Surrogate-model predictions

* BAs, interstitially diffusing Mn with charge +3, zinc-blende: ML-predicted HSE06 diffusion barrier 2.17 eV
* tungstenite (WS2) in P63/mmc, La occupying one W site paired with an extra K atom between lattice sites at nearest-neighbour distance: ML-predicted HSE06 (remark: shallow levels aren't counted) 0/-1 thermodynamic level (from VBM) 0.65 eV
* diamond-cubic Ge, Bi on Ge's site next to La on Ge's site: ML-predicted HSE06 (remark: shallow levels aren't counted) transition level for +2/0 relative to the VBM 0.05 eV
* 4H-SiC in P63mc, Si occupying one C site immediately neighbouring a single Fe interstitial: ML-HSE06 pair binding energy (Si_C(0) + Fe_i(+2) → Si_C–Fe_i(+2)) 1.18 eV